Estimates for ideal, clean interfaces

At the ML-predicted r²SCAN+rVV10 level, F-43m CdTe(111)B on Pnma PbBr2(001) shows a work of separation (WoS) of 0.37 J/m2.